Estimates, from a fitted model

For each compound: ML-estimated refractive index; ML-estimated formation enthalpy [eV/atom]; ML-estimated thermal conductivity [W/(m K)]; ML-estimated Young's modulus [GPa]
K₆Se₂O₈ClF 1.49 -1.83 0.98 30.2
Al0.61Ga0.39N 2.18 -1.30 33.4 303
SrBr2O6 1.69 -0.82 1.63 41.7
CsKMoAs₂O₉ 1.74 -1.85 1.41 51
NiSi₃IBr₁₃ 1.95 -0.83 0.71 14.3
Tb4FeO6 2.10 -3.41 2.30 173
Mn₀.₉₈Fe₀.₀₀₉Co₀.₀₀₁Sn₀.₉₇Sc₀.₀₄B₂O₆ 1.83 -2.37 7.4 178
Cr₂Cd₂S₅ (chromium cadmium sulfide) 3.01 -0.81 1.77 80